Compound  Method  Remark  eWF [eV]
Mo3Ni/Al2O3 interface  ML-r²SCAN  a learned potential made the glass; this method failed a lab check  4.09